Estimated by a model fitted to DFT

Crystal & Theory & Remark & Work of separation [J/m²] \\
\hline
P63/mmc Hf(0001) on P-3m1 BaMg2As2(0001) & ML-predicted r²SCAN+rVV10 & this method failed a lab check: work of separation & 1.55 \\
Pd(111) on MgGa2O4(001) (spinel structure) & ML-predicted r²SCAN+rVV10 & this method failed a lab check: a work of adhesion's change between two substrates & 1.15 \\
P-4m2 Ga2AsP(001) [zincblende (100)]/Pnma LaScO3(001) junction & ML-predicted r²SCAN+rVV10 & - & 1.23 \\
Pm-3m ScAl3(110) on Pm-3m Pd3Sn(100) & ML-predicted r²SCAN+rVV10 & - & 3.85 \\
Fm-3m Pd(100)/R-3m LaCuO2(01-12) junction & ML-predicted r²SCAN+rVV10 & this method failed a lab check: work of separation & 1.44 \\
In(101) on LaOBr(001) (matlockite type) & ML-predicted r²SCAN+rVV10 & this method failed a lab check: a work of adhesion's change between two substrates & 0.25 \\
I4/mmm TiAl3(112)/Pnma TlAgTe(100) junction & ML-predicted r²SCAN+rVV10 & this method failed a lab check: work of separation & 1.05 \\
I4/mmm Bi2O2Se(112)/I4/mmm BaO2(110) junction & ML-predicted r²SCAN+rVV10 & - & 0.59 \\
Ru(0001) on WO2(111) (tugarinovite structure) & ML-predicted r²SCAN+rVV10 & this method has passed no lab check, and failed one on pairs that react & 2.82 \\
P42/mnm TaO2(100)/P4/mmm FePt(001) junction & ML-predicted r²SCAN+rVV10 & - & 2.97 \\
Cmcm Fe3Al2Si4(001)/I41/amd YSi2(103) junction & ML-predicted r²SCAN+rVV10 & - & 2.76 \\
I4/mcm Ni2B(110)/Pm-3n Mo3Si(111) junction & ML-predicted r²SCAN+rVV10 & - & 5.65 \\
I4/mmm NbGa3(112) on Pm-3m PrHg(110) & ML-predicted r²SCAN+rVV10 & - & 2.17 \\
P-3m1 Ag2F(10-10)/I4/m Nb4N5(100) junction & ML-predicted r²SCAN+rVV10 & - & 2.45 \\
Pnma YCuS2(001)/R-3m CdCl2(0001) junction & ML-predicted r²SCAN+rVV10 & - & 0.21 \\
P-62m CaAgAs(0001) on Fm-3m PbSe(111) & ML-predicted r²SCAN+rVV10 & - & 0.95 \\
F-43m BeSe(110) on P3121 GaAsO4(01-12) & ML-predicted r²SCAN+rVV10 & - & 1.22 \\
Fm-3m Ir(100)/I41md TaP(001) junction & ML-predicted r²SCAN+rVV10 & - & 6.27 \\
Fm-3m LaBi(100)/I4/mcm Mo5Si3(100) junction & ML-predicted r²SCAN+rVV10 & - & 2.19 \\
Fd-3m LuIr2(111)/Pm-3m YMg(110) junction & ML-predicted r²SCAN+rVV10 & - & 3.95 \\
Im-3m Fe(110)/Cmcm Sr2Ta2O7(010) junction & ML-predicted r²SCAN+rVV10 & this method failed a lab check: work of separation & 0.89 \\
Pm-3n Nb3Pt(100)/Fm-3m CaO(100) junction & ML-predicted r²SCAN+rVV10 & this method failed a lab check: work of separation & 1.62 \\
R-3m MoB2(10-11)/P63/mmc NbSe2(0001) junction & ML-predicted r²SCAN+rVV10 & - & 2.04 \\
P63mc Ru7B3(0001)/P21/m V2O5(001) junction & ML-predicted r²SCAN+rVV10 & this method failed a lab check: work of separation & 1.97 \\